Source of all values: a machine-learned model estimating the named method's output, not calculations or measurements. Some random noise has been added.

System: an interface holding 9.2 atoms/nm² of hydrogen between In(101) and VSi-ended V$_3$Si(001) (remark: not checked against measurements); functional: ML-predicted DFT-r2SCAN; relaxed work of adhesion: about 0.8 J/m².
Property: complex binding energy for neutral pair from neutral constituents (isolated defects minus complex); system: a defect pair of a phosphorus monovacancy and platinum in an interstitial position in ZB indium(III) phosphide; ML-predicted DFT-HSE06 value: about 2.6 eV.
Modelling Re on Ge's site next to Ru on Ge's site in zinc-blende SiGe (F-43m, an ordered alloy) with ML-predicted DFT-HSE06, one finds that the binding energy of the complex (isolated defects minus complex) for neutral pair from neutral constituents is about 0.09 eV.
With exchange and correlation described by ML-predicted DFT-HSE06, the E_bind for neutral defects (positive if bound) for the Cu–Ti complex (Cu_{Ge}–Ti_{i}) in α-Ge is 2.3 eV.
With ML-predicted DFT-r2SCAN, the solute segregation energy (energy with the dopant at its preferred interface site less that with it in the semiconductor) for bismuth on a host lattice site in the interfacial region of LaGe/Si(110) (remark: an idealized interface) is -1.66 eV.
For the O_i defect trapped by a single BeV defect in silicon, ML-predicted DFT-HSE06 gives the incremental binding energy (separate cluster and interstitial minus the combined complex, all neutral) as 2.5 eV.
The relaxed separation energy per unit area for the interface between Pb(001) and Ta-ended TaB$_2$(0001) containing sulfur at an areal density of 4.0 nm^-2 (remark: this method has passed no lab check, and failed one on pairs that react), according to ML-predicted r2SCAN+rVV10, is about 1.32 J/m².
For a single S2Se2V defect in Ge (remark: all defects neutral), the ML-predicted DFT-HSE06 total binding energy is about 8.79 eV.
ML-predicted DFT-r2SCAN | carbon occupying one Si site at an interface site in the AuSn/Si(110) stack (remark: an idealized interface) | segregation energy (dopant energy at the best interface site minus that inside the semiconductor) | -0.6 eV
